Machine-learning estimates, not calculations

formula, space group, system, theory, remark, result
monoclinic HfO2, -, P at a site normally held by Hf with Cu at an interstitial site as its nearest neighbour, surrogate HSE06, shallow levels aren't counted, +2/0 thermodynamic level (from VBM) 3.59 eV
"hafnon, HfSiO4", -, Re replacing a Si atom beside B at a Si site, ML-estimated HSE06, shallow levels aren't counted, transition level above valence band (+1/0) 3.16 eV
cubic diamond (C), -, B_C substitution next to a Sc_C substitution, surrogate HSE06, shallow levels aren't counted, position of the 0/-1 level above the VBM 2.62 eV
HfZrO4, Pc, "nearest-neighbour configuration of Se on the O sublattice and F on the O sublattice, an ordered alloy", ML-HSE06, shallow levels aren't counted, (+1/-1) level measured from the valence band maximum 5.09 eV
quartz (SiO2), P3221, single F atom replacing O as a nearest neighbour of one O atom in an interstitial position, surrogate HSE06, shallow levels aren't counted, position of the +1/0 level above the VBM 1.49 eV
zinc-blende SiGe, -, "Nb occupying one Ge site directly beside substitutional Sb on the Si site, an ordered alloy", ML-estimated HSE06, shallow levels aren't counted, location of ε(+1/0) above the valence band edge 0.63 eV
monoclinic Ga2O3, -, Mo_Ga substitutional defect paired with the S_O substitutional defect at nearest-neighbour distance, estimated HSE06, shallow levels aren't counted, ε(+1/0) − E_V 3.06 eV
monoclinic ZrO2, -, complex of aluminum at a zirconium site and a Zn_Zr substitution, ML-estimated HSE06, shallow levels aren't counted, ε(+1/0) referenced to the valence band edge 0.55 eV
wurtzite GaN, -, nearest-neighbour configuration of an empty N lattice site and a single Cr interstitial, ML-HSE06, shallow levels aren't counted, +3/+2 charge-state transition energy above the VBM 0.85 eV
rhombohedral LaAlO3, R-3c, one Mg atom in place of a host La atom directly beside a single Ag atom replacing La, estimated HSE06, shallow levels aren't counted, ε(0/-1) above the valence band maximum 0.66 eV
"crystalline InGaZnO4, with Ga and Zn ordered in rows", -, S-on-O substitution adjacent to Ge substituting for Ga, estimated HSE06, shallow levels aren't counted, thermodynamic charge transition level (+3/+1) from the valence band 0.64 eV
rutile SnO2, -, extra Be atom between lattice sites and Mn at an interstitial site side by side, surrogate HSE06, shallow levels aren't counted, transition level above valence band (+3/+2) 1.94 eV
bixbyite In2O3, Ia-3, nitrogen replacing an oxygen atom next to a cobalt interstitial, estimated HSE06, shallow levels aren't counted, transition level above valence band (+6/+4) 0.4 eV
4H-SiC, -, "boron at a silicon site paired with an extra, interstitial nitrogen atom", ML-estimated HSE06, shallow levels aren't counted, ε(+1/0) − E_V 0.85 eV
α-quartz GeO2, -, Mg on the Ge sublattice directly beside S substituting for O, surrogate HSE06, shallow levels aren't counted, transition level above valence band (-1/-2) 3.81 eV
α-Al2O3, -, Co at an interstitial site directly beside the B-on-Al substitution, estimated HSE06, shallow levels aren't counted, E(-2/-3) − E_VBM 7.72 eV